{"compound": "O11Os3P2", "space_group": "No. 14", "method": "ML-r2SCAN", "theoretical minimum κL [W/m-K]": 1.3}
{"compound": "Er4P7", "space_group": "C222", "method": "ML-r2SCAN", "ħω_p (intraband, unscreened) [eV]": 3.3}
{"compound": "CaNiZn", "space_group": "No. 62", "method": "ML-r2SCAN", "R(650 nm) [%]": 62}
{"compound": "Ge2K4Pd7", "space_group": "No. 12", "method": "ML-r2SCAN", "B/G": 2.6}
{"compound": "barium bromochloride (BaBrCl)", "space_group": "No. 62", "method": "ML-r²SCAN and r²SCAN+rVV10", "ionic contribution to the dielectric constant": 6}
{"compound": "Ca5YZr4", "space_group": "No. 57", "method": "ML-r2SCAN", "remark": "probably metallic, and in good metals electrons carry most of the heat", "theoretical minimum κL [W/m-K]": 0.50}
{"compound": "BP2Rb3", "space_group": "No. 15", "method": "ML-r²SCAN+rVV10", "Debye temperature [K]": 184}
{"compound": "Ba2HfSe4", "space_group": "No. 139", "system": "point defect Hf_Ba, defect formation energy minimized over growth conditions", "method": "ML-r²SCAN with HSE06 band edges", "remark": "further charges may be stable", "defect formation energy ΔHD,q (q = +2, EF = EV) [eV]": -1.0}
{"compound": "FLi5O4V", "space_group": "No. 9", "method": "ML-r²SCAN+U shifted to the HSE06 gap", "long-wavelength refractive index": 1.7}
{"compound": "AsB12HoSe2Y4", "space_group": "No. 63", "method": "ML-r2SCAN", "sound velocity vT (shear mode) [km s⁻¹]": 4.2}
{"compound": "C3Ti2V2", "space_group": "No. 12", "method": "ML-r2SCAN", "wavelength of the dip in reflectivity [nm]": 450}
{"compound": "TiSe2(0001)/YMg(100) junction", "method": "ML-r²SCAN+rVV10", "contact potential difference Φ(TiSe2) − Φ(YMg) [eV]": 2.5}
{"compound": "FeLuO6Te", "space_group": "No. 163", "method": "ML-r²SCAN+U", "ΔE to next CB (same spin) [eV]": 0.0}
{"compound": "Ba6ZnSn2Te10S3", "space_group": "P-1", "method": "ML-r²SCAN+rVV10 shifted to the HSE06 gap", "long-wavelength refractive index": 2.8}
{"compound": "Bi4Sr3Zn2", "space_group": "No. 12", "method": "ML-r²SCAN+rVV10", "R(650 nm) [%]": 43}
{"compound": "AuMg5W4", "space_group": "No. 123", "method": "ML-r2SCAN", "sound velocity vT (shear mode) [km s⁻¹]": 2.4}